Surrogate-model predictions

Formula & System & Theory & Remark & 0/-2 level, VBM-referenced [eV] \\
\hline
monoclinic ZrO2 & I-on-O substitution immediately neighbouring one Sc atom in place of a host Zr atom & surrogate HSE06 & shallow levels aren't counted & 4.92 \\